{"formula": "TiN(001) in contact with B-ended aluminium diboride-structured AlB2(10−14)", "xc": "ML-r²SCAN+rVV10", "remark": "this method failed a lab check", "interfacial cleavage energy [J m⁻²]": 1.66}